In$_{0.9375}$Ga$_{0.0625}$As$_{0.9375}$Sb$_{0.0625}$–Hg$_{0.625}$Zn$_{0.375}$S$_{0.1875}$Se$_{0.625}$Te$_{0.1875}$ heterointerface grown on InAs(001) | ML-HSE06 + SOC | estimated bandgap of Hg$_{0.625}$Zn$_{0.375}$S$_{0.1875}$Se$_{0.625}$Te$_{0.1875}$ 0.363 eV
Ge$_{0.9375}$Sn$_{0.0625}$–In$_{0.5625}$Al$_{0.4375}$As heterointerface grown on InAs(110) | ML-HSE06 + SOC | estimated bandgap of In$_{0.5625}$Al$_{0.4375}$As 0.86 eV